# Estimates from a network trained on simulations for materials that may not exist

Er2Sn2O7 (space group Fd-3m) by ML-r²SCAN → density 8.29 g/cm³
Ti₃Cr₂P₆ (space group I4/mmm, No. 139) by ML-r2SCAN+rVV10 → density 4.33 g/cm³